Source of all values: a machine-learned model estimating the named method's output, not calculations or measurements. Some random noise has been added.

The value we adopt for the ML-predicted HSE06 neutral binding energy (referenced to the two isolated neutral defects, positive if pairing is favoured) of one C atom in an interstitial position as a nearest neighbour of one Cr atom in an interstitial position in zinc-blende ZnSe is 4.50 eV.
In ML-predicted r2SCAN, the dopant segregation energy (positive if the dopant prefers the semiconductor interior to every interface site) associated with a substitutional Sb atom at the boundary between Si(001) and a film of Zn (remark: an idealized interface) is -1.0 eV.
Entry for the nearest-neighbour pair of a single Co atom replacing Ge and the Al_i defect in SiGe, ordered as zinc blende (the real alloy is random): ML-predicted HSE06 binding energy (energy released when two neutral defects form a neutral pair) = 2.8 eV.
ML-predicted HSE06 predicts the binding energy (cost of moving the two defects far apart, all species neutral) for Te at a site normally held by O directly beside a single H atom replacing O in Hf0.5Zr0.5O2 in hafnia's polar orthorhombic form, with Hf and Zr in alternate (001) planes to be 0.4 eV.
The ML-predicted HSE06 functional places the binding energy for the Ru interstitial in the first coordination shell of Al at an interstitial site in SiGe, ordered as zinc blende (the real alloy is random) (remark: all defects neutral) at 1.21 eV.
For the impurity-modified work of separation for Zr-ended ZrB2(0001) (aluminium diboride structure) coated with Al3Sc(111), with B at 0.88 monolayer coverage at the boundary (remark: this method has passed no lab check, and failed one on pairs that react), the ML-predicted r2SCAN+rVV10 value is 3.5 J/m².
The neutral complex binding energy obtained with ML-predicted HSE06 for a single Se atom replacing O and Si at a site normally held by Hf in adjacent positions in the polar orthorhombic HfO2 lattice is about 1.85 eV.
Note on the first-neighbour pair formed by substitutional Fe on the Ge site and the Cu_Ge substitutional defect in Ge: binding energy (separated minus paired, all defects neutral) with ML-predicted HSE06 is about 0.44 eV.
Entry for a defect pair in SiGe, ordered as zinc blende (the real alloy is random) with La substituting for Ge next to the Ba-on-Ge substitution: ML-predicted HSE06 pairing energy (isolated neutral defects minus neutral pair, positive if bound) = about 1.36 eV.
